According to ML-HSE06 + SOC, CdSe/Al0.375Ga0.625As0.625P0.375 on GaAs(001) (remark: this method failed a lab check) has a barrier height for holes going from CdSe to Al0.375Ga0.625As0.625P0.375 of -0.33 eV.
According to ML-DFT-r2SCAN, Ba7In4 [P-6m2] has a G of 8.4 GPa.
According to ML-HSE06 + SOC, the InAs/MgS0.5625Te0.4375 heterojunction on a (001) InP substrate (remark: this method failed a lab check) has a barrier height for holes going from InAs to MgS0.5625Te0.4375 of 0.98 eV.
At the ML-DFT-HSE06 level, Zr2CO2 [I4/mmm] shows an estimated band gap of 0.16 eV.
According to ML-DFT-r2SCAN, CsRb3Mg2Sn2 [Pm, no. 6] has a K_0 of 11.7 GPa.
At the ML-HSE06 + SOC level, the In0.125Al0.875N/In0.3125Al0.6875N heterojunction on a (10−10) GaN substrate (remark: this method failed a lab check) shows a barrier height for holes going from In0.125Al0.875N to In0.3125Al0.6875N of -0.38 eV.
At the ML-DFT-r2SCAN level, the Bi_Ge–Ge_Bi double antisite in Pt2GeBi3 [Pm, no. 6] (charge: 0) shows a site-exchange energy for two neighboring atoms of 0.16 eV.
According to ML-r2SCAN with HSE06 band edges, the F(O) defect in Lu2O2(O2) [C2/m, no. 12] (remark: further charges may be stable) has a (+/0) CTL above the VBM of 1.80 eV.
According to ML-DFT-r2SCAN, GeSi2Te4S2(110) surface [I-42d, no. 122] has an IP of 5.55 eV.
According to ML-r2SCAN with hybrid band edges, Nd2Ti2O7 on a Si substrate (remark: a learned potential made the glass; this method failed a lab check; 4f levels left out) has a CBO (Nd2Ti2O7 relative to Si) of 1.07 eV.
At the ML-r2SCAN+U+rVV10 level, K2Mn2O5 [Cmce, no. 64] shows a ΔH_f of -1.86 eV atom⁻¹.
At the ML-r2SCAN+rVV10 level, InZr4S8 [R-3m, no. 166] shows an ω_p of 2.12 eV.
According to ML-DFT-r2SCAN, Pd2Ag2Zn [I4/mmm, no. 139] has a resistivity ρ at 300 K of 3.02 μΩ-cm.
According to ML-DFT-r2SCAN, Sc3Rh4Cu [P4/mmm, no. 123] has a G of 61 GPa.
At the ML-r2SCAN and r2SCAN+rVV10 level, K2Zn3Se4 [Fddd, no. 70] shows a low-frequency dielectric constant of 9.6.
At the ML-DFT-r2SCAN level, Fe4Rh2Pd3 [P-3m1, no. 164] shows an ω_p of 5.07 eV.
According to ML-DFT-r2SCAN, Zr6C5(10-1) surface [C2/m, no. 12] has a vacuum work function of 3.45 eV.
According to ML-r2SCAN+rVV10 with HSE06 band edges, bcc V(110) deposited on cubic SiGe(110) (remark: this method failed a lab check) has an n-type SBH of 0.63 eV.
According to ML-DFT-r2SCAN, Sr6In2O(100) surface [Fm-3m, no. 225] has a vacuum work function of 2.70 eV.
At the ML-r2SCAN+rVV10 level, Be27TeS26 [F-43m, no. 216] shows a m_h* of 0.84 m0.
At the ML model of an optimally tuned hybrid level, Y3CuO5 [P-1, no. 2] shows an estimated band gap of 4.19 eV.
At the ML-r2SCAN+rVV10 level, a film of rhombohedral Ni3S2(10-11) on hexagonal WC(10-10) (remark: this method failed a lab check) shows a work of interfacial separation of 2.17 J/m².
According to ML-r2SCAN+rVV10, CaSrAs4 [Pm, no. 6] (remark: without LO-TO splitting) has a highest Γ-point phonon frequency of 255 cm⁻¹.
At the ML-r2SCAN+rVV10 level, C4H5F2NO2 [P21/c, no. 14] shows a ΔH_f of -0.74 eV atom⁻¹.